Approximate values from a learned model.

Calculations on Hf$_8$Fe$_6$PtRh$_5$ [P-1, #2] with ML-r2SCAN yield an absorption of a small sphere in water (400 to 700 nm) of 13 μm²/μm³.
With ML-r2SCAN, we obtain for PbZn13 [Fm-3c] an absorption of a small sphere in water (400 to 700 nm) of 6.4 μm²/μm³.
With ML-r2SCAN, we obtain for Li$_3$Co$_{15}$Ir$_9$W$_4$ [P-62m, #189] an absorption of a small sphere in water (400 to 700 nm) of 9 μm²/μm³.
With ML-r2SCAN, we obtain for Mg$_3$ZrZn$_2$Ir$_{18}$ [P-3m1, #164] an absorption of a small sphere in water (400 to 700 nm) of 11 μm²/μm³.
Calculations on Y6CoRh5 [Cmmm] with ML-r2SCAN yield an absorption of a small sphere in water (400 to 700 nm) of 22 μm²/μm³.
With ML-r2SCAN, we obtain for ScV$_3$Ir$_2$Pt$_2$ [Pc, #7] an absorption of a small sphere in water (400 to 700 nm) of 9 μm²/μm³.
Calculations on HoRu2Ge2 [I4/mmm] with ML-r2SCAN yield an absorption of a small sphere in water (400 to 700 nm) of 17 μm²/μm³.
With ML-r²SCAN+rVV10, we obtain for CaZrNbNiSe$_4$ [Cmcm, #63] an absorption of a small sphere in water (400 to 700 nm) of 13 μm²/μm³.
With ML-r2SCAN, we obtain for Sc3CrNi8O8 [I4/mmm] an absorption of a small sphere in water (400 to 700 nm) of 16 μm²/μm³.
Calculations on Pd$_2$Ag$_2$Bi [C2/m, #12] with ML-r2SCAN yield an absorption of a small sphere in water (400 to 700 nm) of 19 μm²/μm³.
Calculations on InSc2Mg [Pmmn] with ML-r2SCAN yield an absorption of a small sphere in water (400 to 700 nm) of 18 μm²/μm³.
Calculations on Ca$_3$Au$_4$Sb$_2$ [C2/m, #12] with ML-r2SCAN yield an absorption of a small sphere in water (400 to 700 nm) of 16 μm²/μm³.
With ML-r2SCAN, we obtain for Ce$_2$Mn$_5$Al$_3$Au$_{70}$ [P3m1, #156] an absorption of a small sphere in water (400 to 700 nm) of 25 μm²/μm³.
Calculations on Gd$_{12}$C$_8$Br$_3$Cl$_9$ [Imma, #74] with ML-r²SCAN+rVV10 yield an absorption of a small sphere in water (400 to 700 nm) of 14 μm²/μm³.
Calculations on Ti$_2$CuSi$_3$ [P6$_3$/mmc, #194] with ML-r2SCAN yield an absorption of a small sphere in water (400 to 700 nm) of 12 μm²/μm³.
Calculations on ScPt$_4$Al [Pmn2$_1$, #31] with ML-r2SCAN yield an absorption of a small sphere in water (400 to 700 nm) of 12 μm²/μm³.